Task: estimate the ML-DD-r²SCANH with spin-orbit coupling result for SiSeF8 (P1).
Answer: estimated VBM–CBM gap 10.23 eV

Q: What does ML-HSE06 give for LaBi3Se6 (lanthanum bismuth selenide) (P2_1/m)?
A: The estimated VBM–CBM gap is 1.51 eV.

Q: What does ML-HSE06 give for KNbP2O6(P2O7) (Cm)?
A: The estimated VBM–CBM gap is 4.41 eV.

Q: What does ML-HSE06 give for Ag3PuBr8 (silver plutonium bromide) (R-3m)?
A: The estimated VBM–CBM gap is 0.00 eV.

Task: estimate the ML-HSE06 result for SmSc2P3 (samarium scandium phosphide) (P4/mmm) (remark: 4f levels left out).
Answer: estimated VBM–CBM gap 0.00 eV

Task: estimate the ML-HSE06 result for Rb2NbSbO6 (Fm-3m).
Answer: estimated VBM–CBM gap 3.85 eV

Task: estimate the ML-HSE06 result for intermetallic FeRhPtRu (F-43m).
Answer: estimated VBM–CBM gap 0.00 eV

Task: estimate the ML-HSE06 result for Ra8Pa4InGa3O24 (P-1).
Answer: estimated VBM–CBM gap 4.92 eV

Task: estimate the ML-DD-RSH-CAM with spin-orbit coupling result for Sr2WO5 (strontium tungsten oxide) (Pna2_1).
Answer: estimated VBM–CBM gap 5.88 eV

Task: estimate the ML-HSE06 result for EuZnInSi5N2 (P-3m1).
Answer: estimated VBM–CBM gap 0.24 eV

Q: What does ML-HSE06 give for Mn2I5Br (Pm)?
A: The estimated VBM–CBM gap is 0.00 eV.

Task: estimate the ML-HSE06 result for MgZn7Te8 (magnesium zinc telluride) (F-43m).
Answer: estimated VBM–CBM gap 2.28 eV

Q: What does ML-HSE06 give for Sr3Zr2O9 (C2)?
A: The estimated VBM–CBM gap is 4.95 eV.

Task: estimate the ML-HSE06 result for Ge3Se2 (P-3m1).
Answer: estimated VBM–CBM gap 0.00 eV

Task: estimate the ML-HSE06 result for RhTi23O48 (rhodium titanium oxide) (Cm).
Answer: estimated VBM–CBM gap 1.96 eV

Q: What does ML-HSE06 give for Ag2SiS3 (Cc)?
A: The estimated VBM–CBM gap is 2.48 eV.

Task: estimate the ML-HSE06 result for Ac(HF)(BF4)2F (P21/m).
Answer: estimated VBM–CBM gap 10.05 eV

Q: What does ML-HSE06 give for Ag3CeY2Te6 (silver cerium yttrium telluride) (C2/m)?
A: The estimated VBM–CBM gap is 1.68 eV.

Task: estimate the ML-HSE06 result for H31C25Br3N6O8 (P-1).
Answer: estimated VBM–CBM gap 3.15 eV

Task: estimate the ML-HSE06 result for RbGdSe2 (rubidium gadolinium selenide) (R-3m).
Answer: estimated VBM–CBM gap 2.79 eV

Q: What does ML-HSEsol give for Li6Pd8VBr24 (lithium palladium vanadium bromide) (C2/c)?
A: The estimated VBM–CBM gap is 1.66 eV.

Task: estimate the ML-HSE06 result for Sr16Ni15RhO48 (strontium nickel rhodium oxide) (Cm).
Answer: estimated VBM–CBM gap 1.98 eV

Q: What does ML-DD-RSH-CAM with spin-orbit coupling give for Cs2Rb3Ba2Ta2O8F3 (C2)?
A: The estimated VBM–CBM gap is 7.42 eV.

Task: estimate the ML-GW (G0W0@r²SCAN) result for V3GaRuO9 (P-1).
Answer: estimated VBM–CBM gap 0.61 eV

Q: What does ML-HSE06 give for Rb2NaFeH6 (rubidium sodium iron hydride) (P1)?
A: The estimated VBM–CBM gap is 3.16 eV.

Q: What does ML-HSE06 give for RbNaLi2ZrSe4 (P2/m)?
A: The estimated VBM–CBM gap is 1.51 eV.

Task: estimate the ML-HSE06 result for Cs2SnTe3 (cesium tin telluride) (P4_2/m).
Answer: estimated VBM–CBM gap 1.76 eV

Q: What does ML-HSE06 give for AgBi15O8Ca32 (P1)?
A: The estimated VBM–CBM gap is 0.69 eV.

Q: What does ML-HSE06 give for La16Y8Sb4As8Se9 (C2/m)?
A: The estimated VBM–CBM gap is 0.00 eV.

Q: What does ML-HSE06 give for Sr8NP3Cl4 (R-3m)?
A: The estimated VBM–CBM gap is 2.22 eV.

Q: What does ML-HSE06 give for BiSnSbO6 (Immm)?
A: The estimated VBM–CBM gap is 3.13 eV.

Task: estimate the ML-HSE06 result for Cs2KRbTi2Se6 (C2).
Answer: estimated VBM–CBM gap 2.25 eV